Machine-learning estimates, not calculations

We ran surrogate hybrid DFT (HSE06) on an interstitial iron atom neighboring an interstitial beryllium atom ($\mathrm{Fe_{i}}$–$\mathrm{Be_{i}}$) in c-In$_{2}$O$_{3}$ and found that its association energy (positive means attraction) for neutral pair from neutral constituents is 0.26 eV.
We ran surrogate hybrid DFT (HSE06) on a native oxygen interstitial neighboring a copper atom occupying an aluminum lattice site ($\mathrm{O_{i}}$–$\mathrm{Cu_{Al}}$) in α-Al$_{2}$O$_{3}$ in R-3c and found that its association energy (positive means attraction) for ($\mathrm{Cu_{Al}}$-$\mathrm{O_{i}}$)$^{•}$ from $\mathrm{Cu_{Al}}^{×}$ + $\mathrm{O_{i}}^{•}$ is 1.04 eV.
When an interstitial copper atom neighboring a sodium atom occupying a hafnium lattice site ($\mathrm{Cu_{i}}$–$\mathrm{Na_{Hf}}$) in m-HfO$_{2}$ is calculated with estimated hybrid DFT (HSE06), the association energy (positive means attraction) for ($\mathrm{Na_{Hf}}$-$\mathrm{Cu_{i}}$)′ from $\mathrm{Na_{Hf}}$′′′ + $\mathrm{Cu_{i}}^{••}$ is 2.31 eV.
We ran ML-hybrid DFT (HSE06) on a tantalum atom occupying a strontium lattice site neighboring a beryllium atom occupying a titanium lattice site ($\mathrm{Ta_{Sr}}$–$\mathrm{Be_{Ti}}$) in antiferrodistortive O$_{3}$SrTi and found that its association energy (positive means attraction) for ($\mathrm{Be_{Ti}}$-$\mathrm{Ta_{Sr}}$)′ from $\mathrm{Be_{Ti}}$′′ + $\mathrm{Ta_{Sr}}^{•}$ is 0.19 eV.
When B on Ga's site next to Br on N's site in wurtzite GaN in P63mc is calculated with ML-hybrid DFT (HSE06), the association energy (positive means attraction) for ($\mathrm{B_{Ga}}$-$\mathrm{Br_{N}}$)$^{×}$ from $\mathrm{B_{Ga}}^{×}$ + $\mathrm{Br_{N}}^{×}$ is 1.29 eV.
We ran estimated hybrid DFT (HSE06) on an interstitial hydrogen atom neighboring a zirconium atom occupying a zinc lattice site ($\mathrm{H_{i}}$–$\mathrm{Zr_{Zn}}$) in zincite (OZn) and found that its association energy (positive means attraction) for neutral pair from neutral constituents is -0.37 eV.
We ran estimated hybrid DFT (HSE06) on a zinc atom occupying a molybdenum lattice site neighboring a zinc atom occupying a molybdenum lattice site ($\mathrm{Zn_{Mo}}$–$\mathrm{Zn_{Mo}}$) in 2H-MoS$_{2}$ and found that its association energy (positive means attraction) for E$_{F}$ at the CBM is -1.3 eV.
When a scandium atom occupying a germanium lattice site neighboring a carbon atom occupying a silicon lattice site ($\mathrm{Sc_{Ge}}$–$\mathrm{C_{Si}}$) in zinc-blende Si$_{0.5}$Ge$_{0.5}$ (chemically ordered alloy) is calculated with ML-estimated hybrid DFT (HSE06), the association energy (positive means attraction) for ($\mathrm{C_{Si}}$-$\mathrm{Sc_{Ge}}$)′ from $\mathrm{C_{Si}}^{×}$ + $\mathrm{Sc_{Ge}}$′ is 0.67 eV.
When an interstitial fluorine atom neighboring a tantalum atom occupying a boron lattice site ($\mathrm{F_{i}}$–$\mathrm{Ta_{B}}$) in zinc-blende AsB is calculated with ML-predicted hybrid DFT (HSE06), the association energy (positive means attraction) for ($\mathrm{Ta_{B}}$-$\mathrm{F_{i}}$)′ from $\mathrm{Ta_{B}}^{×}$ + $\mathrm{F_{i}}$′ is 0.73 eV.
We ran ML-predicted hybrid DFT (HSE06) on an interstitial potassium atom neighboring a fluorine atom occupying a carbon lattice site ($\mathrm{K_{i}}$–$\mathrm{F_{C}}$) in 4H-CSi and found that its association energy (positive means attraction) for neutral pair from neutral constituents is 2.04 eV.
We ran ML-hybrid DFT (HSE06) on an interstitial beryllium atom neighboring substitutional arsenic ($\mathrm{Be_{i}}$–$\mathrm{As_{Si}}$) in diamond cubic Si and found that its association energy (positive means attraction) for E$_{F}$ at the VBM is -0.81 eV.
We ran ML-estimated hybrid DFT (HSE06) on a phosphorus atom occupying a boron lattice site neighboring a fluorine atom occupying a nitrogen lattice site ($\mathrm{P_{B}}$–$\mathrm{F_{N}}$) in hexagonal BN and found that its association energy (positive means attraction) for ($\mathrm{F_{N}}$-$\mathrm{P_{B}}$)′′ from $\mathrm{F_{N}}$′ + $\mathrm{P_{B}}$′ is 3.97 eV.
We ran estimated hybrid DFT (HSE06) on an yttrium atom occupying a calcium lattice site neighboring a sulfur atom occupying a fluorine lattice site ($\mathrm{Y_{Ca}}$–$\mathrm{S_{F}}$) in cubic CaF$_{2}$ and found that its association energy (positive means attraction) for E$_{F}$ at midgap is 1.08 eV.
We ran estimated hybrid DFT (HSE06) on substitutional sulfur neighboring substitutional indium ($\mathrm{S_{C}}$–$\mathrm{In_{C}}$) in cubic diamond (C) and found that its association energy (positive means attraction) for ($\mathrm{In_{C}}$-$\mathrm{S_{C}}$)$^{•}$ from $\mathrm{In_{C}}$′ + $\mathrm{S_{C}}^{••}$ is 2.82 eV.
We ran surrogate hybrid DFT (HSE06) on a potassium atom occupying a zirconium lattice site neighboring a calcium atom occupying a zirconium lattice site ($\mathrm{K_{Zr}}$–$\mathrm{Ca_{Zr}}$) in m-O$_{2}$Zr and found that its association energy (positive means attraction) for neutral pair from neutral constituents is 1.45 eV.
When an interstitial beryllium atom neighboring an arsenic atom occupying an oxygen lattice site ($\mathrm{Be_{i}}$–$\mathrm{As_{O}}$) in monoclinic Ga$_{2}$O$_{3}$ is calculated with surrogate hybrid DFT (HSE06), the association energy (positive means attraction) for ($\mathrm{As_{O}}$-$\mathrm{Be_{i}}$)$^{•}$ from $\mathrm{As_{O}}$′ + $\mathrm{Be_{i}}^{••}$ is 1.26 eV.
When As on Ga's site next to interstitial In in InGaZnO4 in P2/m (an ordered alloy) is calculated with ML-predicted hybrid DFT (HSE06), the association energy (positive means attraction) for ($\mathrm{As_{Ga}}$-$\mathrm{In_{i}}$)$^{•}$ from $\mathrm{As_{Ga}}^{×}$ + $\mathrm{In_{i}}^{•}$ is 0.92 eV.
We ran ML-estimated hybrid DFT (HSE06) on a titanium atom occupying a magnesium lattice site neighboring an aluminum atom occupying a magnesium lattice site ($\mathrm{Ti_{Mg}}$–$\mathrm{Al_{Mg}}$) in MgO in Fm-3m and found that its association energy (positive means attraction) for neutral pair from neutral constituents is 0.14 eV.
When a native oxygen interstitial neighboring a lithium atom occupying a zirconium lattice site ($\mathrm{O_{i}}$–$\mathrm{Li_{Zr}}$) in ordered Hf$_{0.5}$Zr$_{0.5}$O$_{2}$ in Pc (chemically ordered alloy) is calculated with surrogate hybrid DFT (HSE06), the association energy (positive means attraction) for ($\mathrm{Li_{Zr}}$-$\mathrm{O_{i}}$)′′′ from $\mathrm{Li_{Zr}}$′′′ + $\mathrm{O_{i}}^{×}$ is 0.8 eV.
When a hafnium atom occupying a silicon lattice site neighboring an iron atom occupying a silicon lattice site ($\mathrm{Hf_{Si}}$–$\mathrm{Fe_{Si}}$) in beta-N$_{4}$Si$_{3}$ is calculated with ML-predicted hybrid DFT (HSE06), the association energy (positive means attraction) for ($\mathrm{Fe_{Si}}$-$\mathrm{Hf_{Si}}$)′ from $\mathrm{Fe_{Si}}$′ + $\mathrm{Hf_{Si}}^{×}$ is 0.2 eV.
We ran surrogate hybrid DFT (HSE06) on a magnesium atom occupying a cerium lattice site neighboring a magnesium atom occupying a cerium lattice site ($\mathrm{Mg_{Ce}}$–$\mathrm{Mg_{Ce}}$) in ceria (CeO$_{2}$) and found that its association energy (positive means attraction) for ($\mathrm{Mg_{Ce}}$-$\mathrm{Mg_{Ce}}$)′′ from $\mathrm{Mg_{Ce}}$′′ + $\mathrm{Mg_{Ce}}^{×}$ is 0.86 eV.
We ran ML-predicted hybrid DFT (HSE06) on a zirconium atom occupying a cadmium lattice site neighboring an iodine atom occupying a tellurium lattice site ($\mathrm{Zr_{Cd}}$–$\mathrm{I_{Te}}$) in sphalerite-type CdTe and found that its association energy (positive means attraction) for ($\mathrm{I_{Te}}$-$\mathrm{Zr_{Cd}}$)$^{•}$ from $\mathrm{I_{Te}}^{•}$ + $\mathrm{Zr_{Cd}}^{×}$ is 0.36 eV.
We ran estimated hybrid DFT (HSE06) on an interstitial nitrogen atom neighboring a hafnium atom occupying a silicon lattice site ($\mathrm{N_{i}}$–$\mathrm{Hf_{Si}}$) in α-quartz O$_{2}$Si in P3$_{2}$21 and found that its association energy (positive means attraction) for E$_{F}$ at the CBM is 0.6 eV.
When a hafnium atom occupying an yttrium lattice site neighboring a copper atom occupying an yttrium lattice site ($\mathrm{Hf_{Y}}$–$\mathrm{Cu_{Y}}$) in cubic O$_{3}$Y$_{2}$ is calculated with ML-predicted hybrid DFT (HSE06), the association energy (positive means attraction) for ($\mathrm{Cu_{Y}}$-$\mathrm{Hf_{Y}}$)$^{••}$ from $\mathrm{Cu_{Y}}^{•}$ + $\mathrm{Hf_{Y}}^{•}$ is 0.07 eV.